- a-Si28.8Mg6.8O64.4: ML-DFT-r2SCAN (remark: a learned potential made the glass) predicted band gap including tail states 4.57 eV